Surrogate-model predictions for known or invented materials (not first-principles results).

Calculations on Ba12Cu9Pt2Au5 (space group P63/mcm) with ML-DFT-r2SCAN yield an elastic constant C11 of 57 GPa.
Calculations on C4S2Ti9 (space group No. 165) with ML-DFT-r2SCAN yield an elastic constant C11 of 332 GPa.